Rough figures, taken from calculations and perturbed at random

sapphire (aluminium oxide), La on the Al site paired with a H interstitial defect (La_Al–H_i) by approximate HSE06 hybrid DFT => (+/-) transition level above the valence band 6.09 eV